Surrogate-model predictions

estimated r2SCAN+rVV10 predicts that Fm-3m Cu(100) on Fdd2 Sr3P4(010) (remark: this method failed a lab check: work of separation) has a work of separation of 1.34 J/m².
estimated r2SCAN+rVV10 predicts that P63/mmc Zr(0001) on Pm-3m RuAl(111) has a work of separation of 5.42 J/m².
estimated r2SCAN+rVV10 predicts that cubic LaSn3(111) deposited on monoclinic MoO2(100) has a work of separation of 1.07 J/m².
estimated r2SCAN+rVV10 gives zinc-blende AlSb(111)A deposited on rhombohedral Ca2PI(0001) a work of separation of 0.54 J/m².
estimated r2SCAN+rVV10 predicts that B2 HoRh(110) deposited on tetragonal PdS(110) (remark: this method failed a lab check: work of separation) has a work of separation of 3.02 J/m².
estimated r2SCAN+rVV10 gives hexagonal GaS(0001) deposited on α-Li3N(10-10) a work of separation of 0.37 J/m².
estimated r2SCAN+rVV10 gives hexagonal Nb3Te4(10-10) deposited on trigonal CaSb2O6(10-12) (remark: this method failed a lab check: work of separation) a work of separation of 1.73 J/m².
estimated r2SCAN+rVV10 predicts that γ′-Cu3Al(021) deposited on hexagonal Ta2GaC(0001) has a work of separation of 4.18 J/m².
estimated r2SCAN+rVV10 predicts that hexagonal Nb2GaC(0001) deposited on monoclinic NbAs2(10-1) has a work of separation of 3.32 J/m².
estimated r2SCAN+rVV10 predicts that orthorhombic Cr3C2(101) deposited on tetragonal Cu2ZnGeSe4(101) (remark: this method failed a lab check: work of separation) has a work of separation of 2.62 J/m².
estimated r2SCAN+rVV10 predicts that cubic ScPdSb(110) deposited on monoclinic SrAl4O7(001) has a work of separation of 2.08 J/m².
estimated r2SCAN+rVV10 predicts that Pm-3n V3Sn(100) on Cmcm BaPd(010) has a work of separation of 1.5 J/m².